Estimated by a model fitted to DFT

- bixbyite Sc2O3, nearest-neighbour configuration of one Mn atom in an interstitial position and the Ge_Sc substitutional defect: surrogate HSE06 (remark: shallow levels aren't counted) energy of the +5/+4 transition above the valence band top 0.66 eV
- HfZrO4 in Pc, complex of In at a Hf site and a La atom occupying a Zr site, an ordered alloy: ML-predicted HSE06 (remark: shallow levels aren't counted) transition level above valence band (+2/+1) 0.41 eV
- 2H-WSe2, La at a W site next to substitutional O on the Se sublattice: ML-predicted HSE06 (remark: shallow levels aren't counted) transition level above valence band (0/-1) 0.42 eV
- α-Al2O3 in R-3c, Cl_O-Cu_Al complex: surrogate HSE06 (remark: shallow levels aren't counted) 0/-1 level relative to the VBM 3.48 eV